Surrogate-model predictions for real and hypothetical materials:

compound, space group, method, remark, estimated band gap E_g [eV]
Ho5S2O8(SeO3)3F, "P-1, triclinic", ML-HSE06, 4f levels left out, 5.88
RbSnP2S7, "C2, monoclinic", ML-HSE06, -, 0.35
K3Mg2MoO6, "C2/m, monoclinic", ML-HSE06, -, 1.88
GaFe6CoBr17Cl4, "P-1, triclinic", ML-HSE06, -, 1.58
Ba4CaS5, "R-3m, rhombohedral", ML-HSE06, -, 2.98
Ba2CePaS6, P21/c, ML-G0W0 with spin-orbit coupling, -, 2.34
BaCa2LaMnYbNb2O12, "Cc, monoclinic", ML-HSE06, -, 2.76
Sc2Fe4Mo3O13, "P-4, tetragonal", ML-HSE06, -, 1.45